Throughout this document, values are a machine-learned model's estimates of what the named functional would produce, not calculations or measurements. Some random noise has been added.

The entry for Be on a host lattice site at the SiGe(110) face beneath a layer of Sn (remark: an idealized interface) records the ML-estimated r2SCAN interface segregation energy (referenced to the dopant inside the semiconductor, negative if the best interface site attracts it) as -0.3 eV.
Turning to Er2Pt on Si(001) with Al occupying one Si site at the interface (remark: an idealized interface), the ML-estimated r2SCAN segregation energy per atom (most stable interface position minus a position inside the semiconductor) amounts to -1.3 eV.
The entry for Zr at an interstitial site at the Si(001) face beneath a layer of Er (remark: an idealized interface) records the ML-estimated r2SCAN segregation energy (final minus initial energy as the dopant leaves the semiconductor interior for the best interface site) as -1.5 eV.
With exchange and correlation described by ML-estimated r2SCAN, the segregation energy (best interface site versus semiconductor bulk, negative values favour pile-up) for one W atom in an interstitial position at the interface that SiGe(110) forms with TaSi2 (remark: an idealized interface) is -3.6 eV.
If you need the segregation energy (final minus initial energy as the dopant leaves the semiconductor interior for the best interface site) for B substituting for Si where Ti2N (relaxed from COD 1100031) meets Si(001) (remark: an idealized interface), ML-estimated r2SCAN gives -0.9 eV.
ML-estimated r2SCAN predicts the interface segregation energy (lowest-energy interface site minus semiconductor bulk site) for the Bi_Ge substitutional defect located at the Ge(111)/Tl boundary (remark: an idealized interface) to be -1.31 eV.
For the segregation energy (negative when the best interface site is more stable than a site inside the semiconductor) for S on a host lattice site where Sn meets Si(001) (remark: an idealized interface), the ML-estimated r2SCAN value is -2.0 eV.
The interfacial segregation energy (energy at the preferred interface site, taking the semiconductor interior as zero) for P on a host lattice site at the interface of Si(001) with an overlayer of amorphous Zr0.9Y0.1O1.95 (remark: an idealized interface; a learned potential made the glass), according to ML-estimated r2SCAN, is -0.78 eV.
With ML-estimated r2SCAN, the bulk-to-interface transfer energy (dopant energy at the best interface site minus that in the semiconductor) for the NiSi/SiGe(001) interface with the Sn-on-Si substitution (remark: an idealized interface) is about -0.2 eV.
System: the N-on-Si substitution in the interfacial region of Er5Si3 (Mn5Si3 type)/Si(001) (remark: an idealized interface); functional: ML-estimated r2SCAN; interfacial dopant segregation energy: -2.2 eV.
For substitutional Sn where Sc3In (relaxed from COD 2310365) meets Si(110) (remark: an idealized interface), the segregation energy (energy change on moving the dopant from inside the semiconductor to its most stable interface site) at the ML-estimated r2SCAN level of theory is -0.4 eV.
System: interstitial C at the interface between MoNi3 and Si(110) (remark: an idealized interface); functional: ML-estimated r2SCAN; interfacial dopant segregation energy: about -2.03 eV.
ML-estimated r2SCAN | one Sb atom in place of a host Si atom at the buried interface of TaIr3-covered Si(001) (remark: an idealized interface) | segregation energy per dopant atom | -0.4 eV
With exchange and correlation described by ML-estimated r2SCAN, the segregation energy (minimum dopant energy over interface sites minus its energy within the semiconductor) for an interstitial Ru atom at the interface that Si(110) forms with GdSi (remark: an idealized interface) is -2.9 eV.
Based on ML-estimated r2SCAN, the minimum segregation energy (interface minus semiconductor interior, at the most favourable site) for W at an interstitial site where LaZn meets Si(001) (remark: an idealized interface) is estimated at about -2.1 eV.
For the PdCu/Ge(001) interface with one Te atom in place of a host Ge atom (remark: an idealized interface), the ML-estimated r2SCAN interface segregation energy (lowest-energy interface site minus semiconductor bulk site) is -2.5 eV.
At the ML-estimated r2SCAN level, the segregation energy (minimum dopant energy over interface sites minus its energy within the semiconductor) for a substitutional Al atom at the buried interface of Cu (fcc)-covered SiGe(110) (remark: an idealized interface) is -0.8 eV.
With exchange and correlation described by ML-estimated r2SCAN, the segregation energy for interstitial C at the plane of contact between amorphous Lu0.8Ti0.2O1.6 and Si(001) (remark: an idealized interface; a learned potential made the glass) is about -0.5 eV.
